Values estimated by a neural network for known or invented materials

ML-r²SCAN run on Ca3Pt2Zn2As4 (P-3m1) finished: reflectance at 450 nm = 34.9 %
ML-r²SCAN run on Mn4CaP3 (P4/mmm, No. 123) finished: reflectance at 450 nm = 41.3 %
ML-r²SCAN run on Al2Ta3 (P4132, No. 213) finished: reflectance at 450 nm = 53.0 %
ML-r²SCAN run on rhombohedral NiSe finished: reflectance at 450 nm = 49.4 %
ML-r2SCAN+rVV10 run on CuSrSb2 (Cmcm, No. 63) finished: reflectance at 450 nm = 42.4 %
ML-r²SCAN run on Mn3WV2 (I41/a, No. 88) finished: reflectance at 450 nm = 51.5 %
ML-r²SCAN run on Cu15NiBiRu3 (I-4m2) finished: reflectance at 450 nm = 59.3 %
ML-r²SCAN run on ZnCuSc2 (Amm2, No. 38) finished: reflectance at 450 nm = 42.8 %
ML-r²SCAN run on Zn2Ru2Ge (P4/mbm, No. 127) finished: reflectance at 450 nm = 42.1 %
ML-r²SCAN run on Cu2In2Ti3Hf (P3m1, No. 156) finished: reflectance at 450 nm = 46.5 %
ML-r²SCAN run on Rh3Cu7Sc6Y6 (C2/m, No. 12) finished: reflectance at 450 nm = 44.8 %
ML-r²SCAN run on Pd3CaAs (Imma, No. 74) finished: reflectance at 450 nm = 50.2 %
ML-r²SCAN run on Au3Sn6In8Zn5 (Aem2, No. 39) finished: reflectance at 450 nm = 80.4 %
ML-r²SCAN run on Ga16Sn7Hf6 (Fm-3m, No. 225) finished: reflectance at 450 nm = 65.1 %
ML-r2SCAN+rVV10 run on C12H16CuS8 (P1, No. 1) finished: reflectance at 450 nm = 15.0 %
ML-r²SCAN run on ZnTc2MoW2Hf2 (P4/mmm, No. 123) finished: reflectance at 450 nm = 54.2 %
ML-r2SCAN+rVV10 run on La5Sr4Ge2Se5 (R-3m, No. 166) finished: reflectance at 450 nm = 26.7 %
ML-r²SCAN run on W3CoNb2Mg3O3 (Immm, No. 71) finished: reflectance at 450 nm = 47.7 %
ML-r2SCAN+rVV10 run on Ti2AsSc2 (R-3m, No. 166) finished: reflectance at 450 nm = 46.1 %
ML-r²SCAN run on Al2GaMgBa (Imm2, No. 44) finished: reflectance at 450 nm = 57.4 %
ML-r²SCAN run on Mn2Rh2Ba (P4/mbm, No. 127) finished: reflectance at 450 nm = 47.8 %
ML-r²SCAN run on Zn2Rh4HfMg (P4/mmm, No. 123) finished: reflectance at 450 nm = 49.7 %
ML-r²SCAN run on Au6In3Ta2 (Pmc21, No. 26) finished: reflectance at 450 nm = 56.5 %
ML-r²SCAN run on Ag3SrGe (P4/nmm, No. 129) finished: reflectance at 450 nm = 59.8 %
ML-r²SCAN run on Ir2Si3 (Cm, No. 8) finished: reflectance at 450 nm = 41.8 %
ML-r²SCAN run on Zr2MoCu (Fm-3m) finished: reflectance at 450 nm = 52.0 %
ML-r²SCAN run on GaMnCrW (F-43m, No. 216) finished: reflectance at 450 nm = 56.5 %
ML-r²SCAN run on Re3In3Ca2Li2B9 (Cmcm, No. 63) finished: reflectance at 450 nm = 44.2 %
ML-r²SCAN run on RhY (Cmcm, No. 63) finished: reflectance at 450 nm = 55.5 %
ML-r²SCAN run on NiMgCa4 (F-43m, No. 216) finished: reflectance at 450 nm = 61.9 %
ML-r²SCAN run on PtCu2CaBa (P4/mmm, No. 123) finished: reflectance at 450 nm = 42.7 %
ML-r2SCAN+rVV10 run on La4Sb2AsC2 (C2/m, No. 12) finished: reflectance at 450 nm = 35.1 %